Approximate values from a learned model (not first-principles results)

With ML-RPBE, we obtain for a (10-10) slab of Nd-Cu-Al compound NdCu2Al in P63/mmc an adsorption energy of atomic sulfur at the GGA-RPBE level of -2.92 eV. Calculations on a LaLuO3/CaGeO3 heterostructure on a (001) LaYO3 substrate with an ML model of a dielectric-dependent hybrid+SOC (remark: this method failed a lab check) yield a barrier height for electrons going from LaLuO3 to CaGeO3 of -4.04 eV.